# Approximate values from a learned model for real and hypothetical materials (not calculations)

With ML-r²SCAN+rVV10, we obtain for AuGa₄Ba₂ (R3̄m) a bare Drude plasma energy of 3.19 eV.